a-Ti0.85Al0.15O0.72N0.81
functional: ML-r2SCAN with HSE06's shift
remark: a learned potential made the glass; this method failed a lab check
estimated Tauc gap: 2.94 eV